We used a machine-learned model to estimate what the named method would give for every value below; these are not calculations or measurements. Some random noise has been added.

Turning to a defect pair in zinc-blende BAs with a single N atom replacing As next to an extra Ag atom between lattice sites (remark: all defects neutral), the surrogate HSE06 pair binding energy amounts to 2.9 eV.
As for a defect pair in wurtzite ZnO with substitutional Li on the Zn site next to substitutional As on the O site, the binding energy (drop in energy from two distant neutral defects to one neutral pair) with surrogate HSE06 comes out at 0.9 eV.
The surrogate HSE06 prediction for the neutral-pair binding energy (positive when the pair is more stable than its separate neutral parts) of a complex of the Al-on-Zn substitution and Bi on the Se sublattice at nearest-neighbour separation in zinc-blende ZnSe is 2.31 eV.
Within the surrogate HSE06 approximation, the defect-pair binding energy for the Pt adatom adjacent to a single Ni adatom in monolayer WSe2 (remark: all defects neutral) takes the value about 2.1 eV.
At the surrogate HSE06 level, the neutral-pair binding energy (positive when the pair is more stable than its separate neutral parts) for interstitial Ti and Pt occupying one N site on neighbouring sites in orthorhombic Si2N2O is 2.41 eV.
Surrogate HSE06 neutral-pair binding energy for Ge on the Sr sublattice and the C_O substitutional defect on neighbouring sites in tetragonal SrTiO3: 2.69 eV.
If you need the binding energy (cost of moving the two defects far apart, all species neutral) for the nearest-neighbour configuration of a single Cr interstitial and an extra vanadium atom between lattice sites in zinc-blende CdTe, surrogate HSE06 gives about 4.29 eV.
For the neutral-state binding energy for the nearest-neighbour configuration of a single Ag interstitial and a single Li interstitial in zinc-blende GaAs, the surrogate HSE06 value is 0.6 eV.
The association energy (energy released on pairing, with all species neutral) for a single Au interstitial adjacent to substitutional Y on the In site in In2O3, according to surrogate HSE06, is 0.3 eV.
If you need the neutral-pair binding energy for a single Br atom replacing O and the Pt interstitial in adjacent positions in the SiO2 (P3221) lattice, surrogate HSE06 gives 1.35 eV.
Entry for a pair of adjacent defects in bixbyite Y2O3 comprising the Sc interstitial and one Mo atom in an interstitial position: surrogate HSE06 neutral complex binding energy = 0.7 eV.
Question: For monolayer WS2 containing substitutional Cr on the W site and the Ti adatom as nearest neighbours, what is the pairing energy (isolated neutral defects minus neutral pair, positive if bound) in surrogate HSE06? Answer: about 2.3 eV.
Result for an extra Nb atom between lattice sites next to Na at an interstitial site in GeO2 (P3121) (remark: all defects neutral), surrogate HSE06 level, pair binding energy: 1.31 eV.
If surrogate HSE06 is used for an interstitial Ni atom in the first coordination shell of the Te_As substitutional defect in AlAs, the resulting neutral-pair binding energy is 0.2 eV.
Evaluating the complex binding energy (sum of the two neutral formation energies minus that of the neutral pair) for interstitial Nb and the O monovacancy on neighbouring sites in rhombohedral LaAlO3 with surrogate HSE06 gives 2.2 eV.
